Crystal	Symmetry	Theory	Work function [eV]
PbSe3(102) surface	No. 123	ML-r2SCAN+rVV10	4.81